1. interface of CaZrO3 with Sr0.5Pb0.5SnO3, pseudomorphic on SrTiO3(001): an ML model of a dielectric-dependent hybrid with spin–orbit coupling (remark: this method failed a lab check) conduction band discontinuity ΔEc (positive if higher in Sr0.5Pb0.5SnO3) -1.88 eV
2. MgB2 on top of CdS (0001): ML-DFT (r2SCAN) interface energy E_int -0.39 J m⁻²
3. I41/amd Mo2N (001)/Fm-3m ThO2 (110) interface: ML-r2SCAN+rVV10 with HSE06 band edges (remark: this method failed a lab check) barrier height ΦBn 1.99 eV
4. MnSb2N4H8S4 (C2/c): ML-r2SCAN+rVV10 modulus of elasticity in shear 13.6 GPa
5. ordered Mg0.4Cd0.6Se(001) surface (Cmc21): ML-r2SCAN+rVV10 surface energy per unit area 0.52 J m⁻²
6. gallium monoxide (Pbca): ML-DFT (r2SCAN) electron effective mass 0.32 m₀
7. P63/mmc C (0001)/Pmn21 Te2SO7 (010) interface: ML-r2SCAN+rVV10 with HSE06 band edges (remark: this method failed a lab check) barrier height ΦBn 0.41 eV
8. a-Te17S83 (at.%): ML-r2SCAN+D3 (remark: a learned potential made the glass) predicted energy gap excluding band tails 1.73 eV
9. Mn7B6PdC2 (C2/m): ML-DFT (r2SCAN) predicted energy band gap 0.00 eV
10. amorphous Al2O3 with a crystalline RuN overlayer, with 2 O/nm² at the interface: ML-DFT (r2SCAN) (remark: a learned potential made the glass) unrelaxed interfacial separation energy per unit area 2.07 J m⁻²
11. barium silver oxide BaAgO2 (R-3m): ML-hybrid DFT (HSE06) static dielectric constant κ 11.2
12. amorphous Hf91Sr9 oxide: ML-r2SCAN with HSE06's shift (remark: a learned potential made the glass; this method failed a lab check) predicted Tauc band gap 5.51 eV
13. Pmmn Ag3Sn(001) on P21/m PbTi3O7(100): ML-r2SCAN+rVV10 (remark: this method failed a lab check) ideal work of separation 0.58 J m⁻²
14. P63/mmc MoTe2 (0001) with a Pbcn AlTaO4 (010) overlayer: ML-r2SCAN+rVV10 with HSE06 band edges valence band discontinuity ΔEv (positive if higher in AlTaO4) -2.28 eV
15. platinum silicide PtSi64 (R-3m), point defect F_i: an ML model of the study of a defect (r2SCAN, against HSE06's band edges) (remark: further charges may be stable) defect formation energy at mid-gap under the most favorable growth conditions 1.96 eV
16. strontium lanthanum oxide Sr7La2O10 (R-3m): ML-r2SCAN+rVV10 predicted energy band gap 3.73 eV
17. MnCoGe4I2 (Pm-3m), neutral point defect V_Ge, Ge-rich growth conditions: ML-DFT (r2SCAN) formation energy 0.99 eV
18. CsSbBrF3(1-10) surface (P-1), from the bulk band edges: ML-hybrid DFT (HSE06) ionization potential 6.66 eV
19. a-(TiO2)0.581(SiO2)0.302(Al2O3)0.117: ML-DFT (r2SCAN) (remark: a learned potential made the glass) predicted bandgap energy with band tails included 2.95 eV
20. Zr-V-W compound ZrV14W (Pm), (100) slab: ML-DFT (r2SCAN) surface energy per unit area 2.38 J m⁻²
21. strontium iron oxide Sr2Fe3O8 (P-1), (-111) slab, from the bulk band edges: ML-hybrid DFT (HSE06) ionization potential 6.44 eV
22. Pm-3m RbCaF3 (100) with an I4/mmm Sr3Ti2O7 (001) overlayer: ML-r2SCAN+rVV10 with HSE06 band edges valence band discontinuity ΔEv (positive if higher in Sr3Ti2O7) 3.70 eV
23. Fm-3m Rb2Te (111) with a P-4m2 InGaP2 (112) [zincblende (110)] overlayer: ML-r2SCAN+rVV10 with HSE06 band edges valence band discontinuity ΔEv (positive if higher in InGaP2) -0.44 eV
24. NiTe2–ML Sb2Te3 interface: ML-r2SCAN+rVV10 with HSE06 band edges (remark: this method failed a lab check) barrier height ΦBn 0.04 eV